Properties predicted by machine learning for real and hypothetical materials (not simulated directly):

Formula & Space group & Functional & Coefficient of direct absorption for 589 nm light [per μm] \\
\hline
Sr2Ca3Sb4 & P21/c & ML-r2SCAN+rVV10 shifted to the HSE06 gap & 16.8 \\
AgKCoBr4 & P21/m & ML-r2SCAN+U+rVV10 shifted to the HSE06 gap & 0.0 \\
Ba6Sb3P & P21/c & ML-r2SCAN+rVV10 shifted to the HSE06 gap & 16.9 \\
KLuBeSe3 & Cmcm & ML-r2SCAN+rVV10 shifted to the HSE06 gap & 0.0 \\
Rb5CuO2Te & P4/mmm & ML-r2SCAN+rVV10 shifted to the HSE06 gap & 0.0 \\
N16H22SRh & P-1 & ML-r2SCAN+rVV10 shifted to the HSE06 gap & 0.0 \\
C4H14Cl2O7S2Zn & P-1 & ML-r2SCAN+rVV10 shifted to the HSE06 gap & 0.0 \\
Rb3Na6Zn2Ni3H19 & P63/mmc & ML-r2SCAN shifted to the HSE06 gap & 0.0 \\
manganese(II) metaphosphate & R3 & ML-r2SCAN+rVV10 shifted to the HSE06 gap & 0.0 \\
CrSiMnO6 & P42nm & ML-r2SCAN+U shifted to the HSE06 gap & 1.4 \\
LiTlSnSe2 & C2/m & ML-r2SCAN+rVV10 shifted to the HSE06 gap & 15.4 \\
Mg2CdHg3Se3S3 & C2/c & ML-r2SCAN shifted to the HSE06 gap & 4.9 \\
Ra2I3Cl & C2/m & ML-r2SCAN+rVV10 shifted to the HSE06 gap & 0.0 \\
Na2MgPuSe4 & P2/m & ML-r2SCAN shifted to the HSE06 gap & 9.5 \\
K21Rb3Ta8Te32 & Pmn21 & ML-r2SCAN+rVV10 shifted to the HSE06 gap & 0.9 \\
RbHfReN4 & R-3m & ML-r2SCAN+rVV10 shifted to the HSE06 gap & 0.0 \\
Ba2NaLiP6O18 & P-1 & ML-r2SCAN shifted to the HSE06 gap & 0.0 \\
K2Na2Ti3MnS8 & P1 & ML-r2SCAN shifted to the HSE06 gap & 7.4 \\
Na7O2At3 & I4/mmm & ML-r2SCAN shifted to the HSE06 gap & 0.0 \\
B6H16Cl4MnO2 & P21/m & ML-r2SCAN+rVV10 shifted to the HSE06 gap & 0.0 \\
KGeBrF2 & P21/m & ML-r2SCAN shifted to the HSE06 gap & 0.0 \\
LiCa2Zr2PaH18 & Cmce & ML-r2SCAN+U+rVV10 shifted to the HSE06 gap & 0.0 \\
C4O5Ga3 & P-1 & ML-r2SCAN+rVV10 shifted to the HSE06 gap & 0.0 \\
molybdenum triselenide & Cm & ML-r2SCAN shifted to the HSE06 gap & 13.6 \\
LiScZrO4 & Pnma & ML-r2SCAN shifted to the HSE06 gap & 0.0 \\
Rb4Ba3NaBe2As5 & P21 & ML-r2SCAN+rVV10 shifted to the HSE06 gap & 1.8 \\
Cs2Tl8PW3O17 & P21/c & ML-r2SCAN shifted to the HSE06 gap & 0.6 \\
CaLa2O4 & Pnma & ML-r2SCAN shifted to the HSE06 gap & 0.0 \\
CsLiThS3 & Cmcm & ML-r2SCAN+rVV10 shifted to the HSE06 gap & 0.0 \\
BaSrPtO3 & C2/m & ML-r2SCAN shifted to the HSE06 gap & 0.0 \\
AgScTeS3 & Cmcm & ML-r2SCAN shifted to the HSE06 gap & 9.0 \\
Ag2GaScSe4 & I-4 & ML-r2SCAN+rVV10 shifted to the HSE06 gap & 0.0 \\